Output of a DFT surrogate for possibly hypothetical materials

1. IrSbS [Pbca, no. 61]: ML-r²SCAN shifted to the HSE06 gap n (E ∥ c, λ = 589 nm) 4.23
2. Al3As2PSe8S4 [P222, no. 16]: ML-r²SCAN+rVV10 shifted to the HSE06 gap n (E ∥ c, λ = 589 nm) 2.61
3. AgZnF5 [P-1]: ML-r²SCAN shifted to the HSE06 gap n (E ∥ c, λ = 589 nm) 2.68
4. ZrF4 [I41/amd]: ML-r²SCAN shifted to the HSE06 gap n (E ∥ c, λ = 589 nm) 1.61
5. LaCrWO6 [P-31c, no. 163]: ML-r²SCAN+U shifted to the HSE06 gap n (E ∥ c, λ = 589 nm) 2.15
6. SrCa2PtO5 [Immm, no. 71]: ML-r²SCAN shifted to the HSE06 gap n (E ∥ c, λ = 589 nm) 2.20
7. Zn2SnSe4 [Cccm, no. 66]: ML-r²SCAN+rVV10 shifted to the HSE06 gap n (E ∥ c, λ = 589 nm) 3.03
8. LiLaVCl6 [P-31c, no. 163]: ML-r²SCAN+U shifted to the HSE06 gap n (E ∥ c, λ = 589 nm) 1.78
9. Cs2TeS2 [Cmc2_1, no. 36]: ML-r²SCAN+rVV10 shifted to the HSE06 gap n (E ∥ c, λ = 589 nm) 2.59
10. Ni2TiThO6 [R-3, no. 148]: ML-r²SCAN shifted to the HSE06 gap n (E ∥ c, λ = 589 nm) 2.19
11. Sr3Co2O6 [Ccce]: ML-r²SCAN+U shifted to the HSE06 gap n (E ∥ c, λ = 589 nm) 2.27
12. Fr2InPuI6 [R3]: ML-r²SCAN+rVV10 shifted to the HSE06 gap n (E ∥ c, λ = 589 nm) 2.08
13. C8H8I2 [P2_1/c, no. 14]: ML-r²SCAN shifted to the HSE06 gap+SOC n (E ∥ c, λ = 589 nm) 2.08
14. Si17H14ClN3O4 [C2/c, no. 15]: ML-r²SCAN+rVV10 shifted to the HSE06 gap n (E ∥ c, λ = 589 nm) 2.21
15. Cs2RbAg2PoBiBr12 [R3]: ML-r²SCAN shifted to the HSE06 gap+SOC n (E ∥ c, λ = 589 nm) 2.56
16. Cs2Na2MgAs2 [R-3m, no. 166]: ML-r²SCAN+rVV10 shifted to the HSE06 gap n (E ∥ c, λ = 589 nm) 3.12